Machine-learning estimates for real and hypothetical materials (not calculations):

## GaS3Sc in P3c1, (11-20) face, from the bulk band edges
ML-HSE06 hybrid DFT results
ionization potential (IP): 6.56 eV

## barium selenite in Pnma, (100) face, from the bulk band edges
ML-HSE06 hybrid DFT results
ionization potential (IP): 6.41 eV

## RaCo3As2OsO11 in Cmc21, (100) surface, from the bulk band edges
ML-r2SCAN+U results
ionization potential (IP): 5.10 eV

## Br3MgRb in P6_3/mmc, (10-10) face, from the bulk band edges
ML-HSE06 hybrid DFT results
ionization potential (IP): 6.53 eV